# Predictions of a model fitted to DFT for known or invented materials (not calculations)

| Formula | Symmetry | Theory | Result |
|---|---|---|---|
| V6Bi7 | R-3m | ML-r²SCAN | resistivity times mean free path along best axis 30.9 ×10⁻¹⁶ Ω m² |
| InPd6Ge | P4/mmm, tetragonal | ML-r²SCAN | resistivity times mean free path along worst axis 13.8 ×10⁻¹⁶ Ω m² |
| CoZnSe2 | I-42d, tetragonal | ML-r²SCAN | electron mass (along c) 3.5 m_e |
| Hf4PBi5 | C2/m, monoclinic | ML-r²SCAN+rVV10 | least unscreened plasma energy over polarisations 1.79 eV |